At the ML-DFT-r2SCAN level, the neutral V_{Hg} defect in Tl2Mg12Hg4GaAlSe18 [Pm, #6] (Hg-rich limit) shows a defect formation enthalpy ΔHf of 0.32 eV. According to ML-DFT-r2SCAN, the neutral V_{In} defect in CeMg2In [Fm-3m, #225] (In-rich limit) has a defect formation enthalpy ΔHf of 2.28 eV. According to ML-DFT-r2SCAN, the neutral V_{Cu} defect in CuCd2ScS4 [I-42m, #121] (Cu-rich limit) has a defect formation enthalpy ΔHf of 1.03 eV. At the ML-DFT-r2SCAN level, the neutral V_{Se} defect in CaOs3W3Se11 [P63/m, #176] (Se-rich limit) shows a defect formation enthalpy ΔHf of 2.81 eV. At the ML-DFT-r2SCAN level, the neutral V_{Pt} defect in Pt12AgIn3 [P4/mmm, #123] (Pt-rich limit) shows a defect formation enthalpy ΔHf of 0.58 eV. According to ML-r²SCAN+rVV10, the neutral V_{Te} defect in LiMnTe2 [Pa-3, #205] (Te-rich limit) has a defect formation enthalpy ΔHf of 1.35 eV. At the ML-DFT-r2SCAN level, the neutral V_{La} defect in La2Ni2O5 [C2/c, #15] (La-rich limit) shows a defect formation enthalpy ΔHf of 10.34 eV. According to ML-r²SCAN+rVV10, a neutral Te vacancy in Li2CuTaTe4 [P-42m] (Te-rich) has a defect formation enthalpy ΔHf of 3.49 eV. At the ML-DFT-r2SCAN level, the neutral V_{Mg} defect in CaMgZn2Fe [Cm, #8] (Mg-rich limit) shows a defect formation enthalpy ΔHf of 1.11 eV. At the ML-DFT-r2SCAN level, the neutral V_{N} defect in La3TiN4 [Cmmm, #65] (N-rich limit) shows a defect formation enthalpy ΔHf of 2.89 eV. According to ML-DFT-r2SCAN, the neutral V_{Al} defect in Y2AlN [Cmcm, #63] (Al-rich limit) has a defect formation enthalpy ΔHf of 1.75 eV. At the ML-DFT-r2SCAN level, the neutral V_{O} defect in Na2CuO2 [Immm, #71] (O-rich limit) shows a defect formation enthalpy ΔHf of 3.20 eV. According to ML-DFT-HSE06, the neutral V_{Se} defect in CdBa3Se4 [P-43m, #215] (Se-rich limit) has a defect formation enthalpy ΔHf of 3.42 eV. According to ML-DFT-r2SCAN, the neutral V_{Se} defect in Tl3TaSe4 [I-43m, #217] (Se-rich limit) has a defect formation enthalpy ΔHf of 3.29 eV. At the ML-DFT-r2SCAN level, the neutral V_{S} defect in Ba2Ca3B10S20 [P-3, #147] (S-rich limit) shows a defect formation enthalpy ΔHf of 2.97 eV. According to ML-r²SCAN+rVV10, the neutral V_{Te} defect in Sb4Te3S3 [P21/m, #11] (Te-rich limit) has a defect formation enthalpy ΔHf of 1.09 eV. At the ML-DFT-r2SCAN level, a neutral Mg vacancy in MgRuSb6 [Pn-3] (Mg-rich) shows a defect formation enthalpy ΔHf of 2.14 eV. According to ML-DFT-r2SCAN, the neutral V_{O} defect in Pt(SO4)2 [C2/m, #12] (O-rich limit) has a defect formation enthalpy ΔHf of 1.61 eV. At the ML-DFT-r2SCAN level, the neutral V_{Co} defect in ScCo2TeMo9N13 [P3m1, #156] (Co-rich limit) shows a defect formation enthalpy ΔHf of 0.50 eV. At the ML-r²SCAN+rVV10 level, the neutral V_{Se} defect in Ag2CdGeTe2Se2 [C2, #5] (Se-rich limit) shows a defect formation enthalpy ΔHf of 1.74 eV. According to ML-DFT-r2SCAN, the neutral V_{N} defect in Ag3ZrCd2N6 [C2/m, #12] (N-rich limit) has a defect formation enthalpy ΔHf of -0.25 eV. According to ML-DFT-r2SCAN, the neutral V_{Gd} defect in GdFe4Si2 [Pnnm, #58] (Gd-rich limit) has a defect formation enthalpy ΔHf of 4.04 eV. At the ML-DFT-r2SCAN level, a neutral Ir vacancy in Ba4IrSn [C2/c] (Ir-rich) shows a defect formation enthalpy ΔHf of 0.76 eV. At the ML-DFT-r2SCAN level, the neutral V_{O} defect in SrRuO4 [Pbcn, #60] (O-rich limit) shows a defect formation enthalpy ΔHf of 2.04 eV. According to ML-DFT-r2SCAN, the neutral V_{N} defect in Sr6AlN5 [P63/mcm, #193] (N-rich limit) has a defect formation enthalpy ΔHf of 1.28 eV. According to ML-DFT-r2SCAN, a neutral O vacancy in BaSeO4 [Pnma] (O-rich) has a defect formation enthalpy ΔHf of 1.29 eV. At the ML-DFT-r2SCAN level, the neutral V_{Se} defect in Ag3B2InSe6 [I-4, #82] (Se-rich limit) shows a defect formation enthalpy ΔHf of 1.85 eV. According to ML-DFT-r2SCAN, a neutral O vacancy in AlRhO4 [Cmmm] (O-rich) has a defect formation enthalpy ΔHf of 2.06 eV. According to ML-r²SCAN+rVV10, the neutral V_{Ge} defect in Cd2GeS4 [I-4, #82] (Ge-rich limit) has a defect formation enthalpy ΔHf of 3.73 eV. At the ML-DFT-r2SCAN level, the neutral V_{Ge} defect in Ti2Ge [P42/mnm, #136] (Ge-rich limit) shows a defect formation enthalpy ΔHf of 3.71 eV. At the ML-DFT-r2SCAN level, the neutral V_{Mg} defect in Pd8Mg2S [P4/mmm, #123] (Mg-rich limit) shows a defect formation enthalpy ΔHf of 3.53 eV. According to ML-DFT-r2SCAN, the neutral V_{Hf} defect in Hf4Zr4MnFeBi4 [I4/mcm, #140] (Hf-rich limit) has a defect formation enthalpy ΔHf of 1.63 eV.